At the ML-r2SCAN meta-GGA level, SnSr(CO3)2 (space group C2/c) shows an εs of 11.

According to ML-r2SCAN+rVV10, Ge33S8Se27Te32 glass (remark: a learned potential made the glass) has a ρ of 4.7 g/cm^3.